This document contains no calculations or measurements, only machine-learned estimates of what each named method would give. Some random noise has been added.

The predicted vacancy-dopant cluster binding energy (amount by which the neutral cluster lies below all its isolated neutral parts) for the Ga2C2V cluster in elemental silicon-I, using estimated HSE06, is 3.69 eV.
Going by estimated HSE06, the interstitial binding energy (relative to the existing neutral cluster and a distant neutral interstitial, positive if bound) for the defect in diamond-cubic Ge (Fd-3m) made by adding interstitial Au to the BiV complex should be 3.8 eV.
For reference, the estimated HSE06 complex binding energy for neutral defects (energy released on pairing) for C on Si's site next to interstitial Li in diamond cubic Si (Fd-3m) is about 0.20 eV.
Using estimated HSE06, we find that the trap binding energy (last interstitial only, all species neutral, positive if trapped) for an interstitial O atom attached to the Mg3V complex in diamond-cubic Ge (Fd-3m) is 4.4 eV.
For a defect pair of a sodium substitutional and a niobium interstitial in Ge, we find the estimated HSE06 binding energy (positive if they attract) (between neutral defects) to be about 2.8 eV.
Turning to the tantalum-palladium pair (Ta<sub>Si</sub>–Pd<sub>Si</sub>) in Si, the estimated HSE06 pair binding energy (neutral defects, > 0 is attractive) amounts to 2.25 eV.
For reference, the estimated HSE06 association energy (> 0 is attractive) for neutral defects for the Oᵢ-Sᵢ associate in Si is 1.2 eV.
The estimated HSE06 data give the binding energy of the complex (neutral defects, positive if bound) for the (Na(Si)–Cl(Si)) defect complex in diamond cubic Si as 3.8 eV.
For Ag on Ge's site next to interstitial Pt in diamond-cubic Ge (Fd-3m), estimated HSE06 gives the complex binding energy for neutral pair from neutral constituents (isolated defects minus complex) as 1.5 eV.
Modelling an extra Al atom between lattice sites held at the P3V complex in diamond cubic Si (No. 227) (remark: all defects neutral) with estimated HSE06, one finds that the interstitial trapping energy is about 5.1 eV.
For reference, the estimated HSE06 E_b (neutral defects, positive means attraction) for a nearest-neighbor Au_Ge–Au_Ge pair in zinc blende SiGe (modeled as an ordered alloy) is 0.4 eV.
The table lists the estimated HSE06 E<sub>bind</sub> (neutral defects, positive = bound) for Pd on Si's site next to Ta on Si's site in diamond cubic Si (Fd-3m) as 2.0 eV.
The estimated HSE06 functional places the binding energy (positive if they attract) (between neutral defects) for C on Si's site next to interstitial Ni in diamond cubic Si (Fd-3m) at about 0.0 eV.
